Surrogate-model predictions

compound  system  method  migration barrier [eV]
cuprite copper(I) oxide  interstitial Pt diffusion, singly positive  ML-r2SCAN  0.77